Approximate values from a learned model for known or invented materials (not simulated directly)

## intermetallic PdFeZn6 (P-1, #2)
ML-r2SCAN results
states at the Fermi level: 0.31 per eV per atom